Estimated by a model fitted to DFT

Task: estimate the ML-predicted HSE06 hybrid DFT result for a Lu–Lu defect pair (Lu_Hf–Lu_Hf) in ferroelectric orthorhombic HfO2 (remark: shallow levels aren't counted).
Answer: transition level ε(+/0) measured from the VBM 0.47 eV

Q: What does ML-predicted HSE06 hybrid DFT give for a Na–Y defect pair (Na_Hf–Y_Zr) in HfZrO4 [Pc] (ordered alloy) (remark: shallow levels aren't counted)?
A: The transition level ε(0/-) measured from the VBM is 1.06 eV.